Rough figures, taken from calculations and perturbed at random

[approximate HSE06] hexagonal gallium(III) nitride, Mg-Mn pair (Mg_{Ga}–Mn_{Ga}): ε(1+/0) − Ev = 0.35 eV